Estimates, from a fitted model

Each compound, then its ML-estimated bulk modulus [gigapascals]
Mg0.12Fe0.88O, 160
titanium tungsten oxide (TiW₂O₈), 79
barium cobalt selenide (BaCo₂Se₃) (Pnma, #62), 40
Ca₃Co₂Si₃O₁₂, 160
Zn0.3Mg0.7F2, 100
Mg₀.₉₃₃₁Fe₀.₀₂₈₉Al₀.₀₉₈Ge₀.₉₄O₂.₉₈₉, 160
ZrW2S8, 25
Sr3MnTa2O9, 150
Li₃H₆B, 20
intermetallic Ti₀.₉₅V₀.₀₅, 100
NiN₂O₄, 37
Fe0.96Ni0.04, 150
Nd₂Si₄CN₆ (P2₁/c, #14), 150
intermetallic Cr₀.₂Mn₀.₈, 120
platinum copper oxide (Pt₀.₄₅Cu₀.₅₅O), 180
intermetallic Ti₀.₁₃W₀.₈₇, 280